Estimated by a model fitted to DFT

Fm-3m NaBr(110) deposited on Pa-3 PtP2(110)
functional: estimated r²SCAN+rVV10
work of separation W_sep: 0.62 J/m^2

P41212 Ti5Si4(001) on Fm-3m Ni(100)
functional: estimated r²SCAN+rVV10
work of separation W_sep: 4.48 J/m^2

P63/mmc Ru(10-11) deposited on I4/mmm Ca4Bi2O(001)
functional: estimated r²SCAN+rVV10
remark: this method failed a lab check: work of separation
work of separation W_sep: 1.89 J/m^2

P-3m1 Er2O2Se(0001) on I4/mmm Bi2O2Se(112)
functional: estimated r²SCAN+rVV10
work of separation W_sep: 0.67 J/m^2

P4132 Mo3Al2C(100) deposited on Pm-3m RbCaF3(100)
functional: estimated r²SCAN+rVV10
remark: this method failed a lab check: work of separation
work of separation W_sep: 1.12 J/m^2

Fd-3m Bi2Ru2O7(110) deposited on R-3 Mo3Te4(01-12)
functional: estimated r²SCAN+rVV10
work of separation W_sep: 0.93 J/m^2

Fm-3m Pd(100) deposited on Pm-3n Mo3Ga(110)
functional: estimated r²SCAN+rVV10
work of separation W_sep: 4.84 J/m^2

Pm-3m LaPd3(100) on P63/mmc Zr3Al3C5(0001)
functional: estimated r²SCAN+rVV10
work of separation W_sep: 3.71 J/m^2

Im-3m Nb(111) deposited on Pm-3m ScPt3(111)
functional: estimated r²SCAN+rVV10
work of separation W_sep: 3.95 J/m^2

tetragonal zirconia-type ZrO2(001) covered by Cu(111)
functional: estimated r²SCAN+rVV10
remark: this method failed a lab check: a work of adhesion's change between two substrates
work of separation W_sep: 0.86 J/m^2

P63/mmc Ti3Al(10-10) on Pm-3m MgPd(111)
functional: estimated r²SCAN+rVV10
work of separation W_sep: 3.3 J/m^2

P-6m2 TaN(10-10) on P63/mmc Lu(10-10)
functional: estimated r²SCAN+rVV10
work of separation W_sep: 3.38 J/m^2

Mg(0001) on GaN(10−10) (wurtzite structure)
functional: estimated r²SCAN+rVV10
remark: this method failed its lab check
work of separation W_sep: 1.6 J/m^2

I4/mmm In(001) deposited on P4/nmm SnO(001)
functional: estimated r²SCAN+rVV10
remark: this method failed a lab check: work of separation
work of separation W_sep: 0.36 J/m^2

TaC(001) covered by Pt(001)
functional: estimated r²SCAN+rVV10
remark: this method has passed no lab check, and failed one on pairs that react
work of separation W_sep: 3.64 J/m^2

Pm-3m YbIn(111) deposited on P6/mmm ThIr5(0001)
functional: estimated r²SCAN+rVV10
work of separation W_sep: 4.29 J/m^2

P63/mcm Sc5Ge3(0001) on P63mc ZnS(0001)A
functional: estimated r²SCAN+rVV10
remark: this method failed a lab check: work of separation
work of separation W_sep: 2.22 J/m^2

I-42m V3S(101) deposited on Fm-3m Ir(111)
functional: estimated r²SCAN+rVV10
work of separation W_sep: 4.78 J/m^2

Pmc21 InGaN2(010) [wurtzite (10-10)] deposited on P-4m2 Si3Ge(110) [diamond structure (100)]
functional: estimated r²SCAN+rVV10
work of separation W_sep: 2.49 J/m^2

Cmcm ScSi(001) on P6422 TaSi2(10-10)
functional: estimated r²SCAN+rVV10
work of separation W_sep: 2.81 J/m^2

P6/mmm AlB2(0001) deposited on I4/mmm In(001)
functional: estimated r²SCAN+rVV10
work of separation W_sep: 1.27 J/m^2

Fm-3m HoS(100) deposited on Fm-3m VH2(111)
functional: estimated r²SCAN+rVV10
work of separation W_sep: 1.31 J/m^2

Cmcm BaPd(010) deposited on R-3c LaAlO3(10-14)
functional: estimated r²SCAN+rVV10
remark: this method failed a lab check: work of separation
work of separation W_sep: 0.84 J/m^2

Al-terminated Ti2AlN(0001) covered by Zn(0001)
functional: estimated r²SCAN+rVV10
remark: this method has passed no lab check, and failed one on pairs that react
work of separation W_sep: 1.56 J/m^2

P63/mmc Tc(0001) deposited on P4mm PbTiO3(100)
functional: estimated r²SCAN+rVV10
remark: this method failed a lab check: work of separation
work of separation W_sep: 2 J/m^2

TiAl-terminated Ti3AlN(001) covered by In(101)
functional: estimated r²SCAN+rVV10
remark: this method has passed no lab check, and failed one on pairs that react
work of separation W_sep: 1.98 J/m^2

R-3 MgPdF6(01-12) deposited on Pmc21 AlGaN2(010) [wurtzite (10-10)]
functional: estimated r²SCAN+rVV10
work of separation W_sep: 1.21 J/m^2

P21/c MoO2(010) deposited on P4mm PbTiO3(100)
functional: estimated r²SCAN+rVV10
remark: this method failed a lab check: work of separation
work of separation W_sep: 1.1 J/m^2

Fm-3m HfN(100) on Fm-3m ZrC(100)
functional: estimated r²SCAN+rVV10
work of separation W_sep: 4.55 J/m^2

Fm-3m ScS(100) on Pm-3m CsPbF3(100)
functional: estimated r²SCAN+rVV10
remark: this method failed a lab check: work of separation
work of separation W_sep: 0.54 J/m^2

Im-3m Cs(110) on P63mc BeO(11-20)
functional: estimated r²SCAN+rVV10
remark: this method failed a lab check: work of separation
work of separation W_sep: 0.43 J/m^2

Fd-3m LaRu2(111) on F-43m InSb(100)
functional: estimated r²SCAN+rVV10
remark: this method failed a lab check: work of separation
work of separation W_sep: 2.42 J/m^2